# Neural-network predictions for possibly hypothetical materials

| crystal | method | remark | ideal work of separation [J/m2] |
|---|---|---|---|
| P6<sub>3</sub>/mmc MnSb (10-10)/P6/mmm MgB<sub>2</sub> (0001), coincidence cell 3 | ML-r2SCAN+rVV10 | this method failed a lab check | 2.2 |
| Pm-3m ZrRu (111)/F-43m BP (110) | ML-r2SCAN+rVV10 | this method failed a lab check | 3.5 |
| I4/mcm CuAl2(211) on P21/c Ba3P14(10-1) | ML-r2SCAN+rVV10 | this method failed a lab check | 0.8 |
| R-3m NaInSe<sub>2</sub> (10-14)/F-43m YPtSb (110) | ML-r2SCAN+rVV10 | this method failed a lab check | 1.0 |